Values estimated by a neural network (not calculations)

Formula, Method, Grain boundary segregation free energy [eV]
Ga dissolved in Al at 750 K, ML-r2SCAN, -0.24
Re dissolved in Cu at 750 K, ML-r2SCAN, -0.26